## tetragonal LiAl4AgP2Se4 (space group I-4m2)
ML-r²SCAN+rVV10 and r²SCAN results
E_bind of the hole polaron: 39 meV